non-crystalline AlLuSiO<sub>x</sub> (Al:Lu:Si = 56:34:10) by ML-r2SCAN with HSE06's shift (remark: a learned potential made the glass; this method failed a lab check) -> predicted Tauc gap 5.7 eV
non-crystalline Ga–Ge–Te (8 at.% Ga, 24 at.% Ge and 68 at.% Te) by ML-r2SCAN+D3 (remark: a learned potential made the glass) -> formation energy 0.0 eV/atom
triclinic Rb<sub>2</sub>Na<sub>2</sub>P<sub>4</sub>O<sub>12</sub>·2H<sub>2</sub>O in P-1 by ML-DFT (r2SCAN) -> hole mass 22 m_e
orthorhombic TiGa<sub>2</sub>Ba<sub>3</sub>Te<sub>8</sub> in Amm2 by ML-hybrid DFT (HSE06) -> predicted band gap 0.9 eV
junction between InGaP (In fraction 0.3125) and ZnSeTe (Te fraction 0.1875) on a (110) Si substrate by ML-HSE06 with spin–orbit coupling (remark: this method failed a lab check) -> electron barrier from the first layer into the second 0.0 eV
GdBi2O4Br in P4/mmm by ML-r2SCAN and PBEsol -> electronic permittivity 6.0
tetragonal NiRh<sub>4</sub>Ag<sub>3</sub> in P4/mmm by ML-DFT (r2SCAN) -> energy of formation 0.1 eV per atom
trigonal PtSrTeO<sub>6</sub> in P312 by ML-hybrid DFT (HSE06) -> electronic permittivity 3.8
monoclinic Al<sub>12</sub>Gd<sub>12</sub>O<sub>35</sub> in Pm by ML-DFT (r2SCAN) -> shear modulus 119 GPa
non-crystalline SiYCaO<sub>x</sub> (Si:Y:Ca = 61:21:18) by ML-r2SCAN+rVV10 (remark: a learned potential made the glass) -> formation energy -3.3 eV/atom
monoclinic SnLa<sub>2</sub>CaO<sub>6</sub> in P2/m, (100) surface plane by ML-DFT (r2SCAN) -> ionization potential 5.3 eV
hexagonal InNi<sub>3</sub>Si<sub>2</sub> in P6/mmm by ML-DFT (r2SCAN) -> resistivity at 300 K 9 μΩ cm
a-ZrO<sub>2</sub>–Zr<sub>3</sub>W interface by ML-DFT (r2SCAN) (remark: a learned potential made the glass) -> unrelaxed work of separation 4.0 J/m²
tetragonal Na<sub>5</sub>SbWSe<sub>4</sub>S<sub>4</sub> in P-4m2 by ML-r2SCAN+rVV10 -> shear modulus 7 GPa
Fe3Zn4 in P63/m, (0001) surface by an ML model of the study of adsorption in HSE06+D4 (starting from r2SCAN+rVV10's structures) -> adsorption energy of O by HSE06+D4 -0.6 eV
monoclinic MnCaNa<sub>2</sub>F<sub>6</sub> in P2<sub>1</sub> by ML-r2SCAN+U -> shear modulus 25 GPa
tetragonal Ta<sub>2</sub>CuBa<sub>5</sub>O in P4/mmm by ML-r2SCAN+rVV10 -> predicted band gap 0.0 eV
tetragonal Pd<sub>3</sub>Si in I-4 by ML-DFT (r2SCAN) -> bulk modulus 175 GPa
RuAl on CdTe(110) by ML-DFT (r2SCAN) -> interface energy 1.1 J/m²
trigonal MgCaSrBaSi<sub>2</sub>O<sub>8</sub> in P3m1, (10-11) surface plane by ML-DFT (r2SCAN) -> surface energy 1.2 J/m²
Nb<sub>3</sub>Te on InGaAs<sub>2</sub>(001) by ML-r2SCAN with HSE06 band edges (remark: this method failed a lab check) -> electron barrier 0.0 eV
monoclinic Hg<sub>3</sub>Sn<sub>2</sub>Ca<sub>2</sub>Ge<sub>3</sub>F<sub>30</sub> in C2/c by ML-DFT (r2SCAN) -> hole mass 17 m_e
orthorhombic Pd<sub>3</sub>Ta<sub>2</sub>Se<sub>8</sub> in Pbam, point defect Va<sub>Se</sub> by ML-DD-RSH-CAM (remark: further charges may be stable) -> transition level above valence band (+1/0) 0.3 eV
monoclinic ZnSe<sub>3</sub>O<sub>9</sub> in Cc by ML-DFT (r2SCAN) -> energy of formation -0.7 eV per atom
monoclinic ZrMgSe<sub>3</sub> in C2/m by ML-r2SCAN+D4 -> predicted band gap 0.9 eV
Si0.46875Ge0.4375Sn0.09375/Ge on GaAs0.5625P0.4375(001) by ML-HSE06 with spin–orbit coupling (remark: this method failed a lab check) -> electron barrier from the first layer into the second 0.2 eV
Ta(110) contact to monolayer ZrNCl by ML-r2SCAN+rVV10 -> unrelaxed work of separation 0.6 J/m²
SSeSn₃Te in P2₁/m by ML-r2SCAN+rVV10 -> predicted band gap 0.5 eV
Sr3Hg3Sn2 in Cmcm by ML-DFT (PBEsol) -> resistivity at 300 K 83 μΩ cm
amorphous Al47La39Nb14 oxide by ML-DFT (r2SCAN) (remark: a learned potential made the glass) -> static dielectric constant 17
bcc Ta(110) on an orthorhombic Ru<sub>2</sub>Si(010) substrate by ML-r2SCAN+rVV10 (remark: this method failed a lab check) -> work of separation 5.5 J/m²
tetragonal SnHg<sub>2</sub>AuBa in I4mm by ML-DFT (r2SCAN) -> predicted band gap 0.0 eV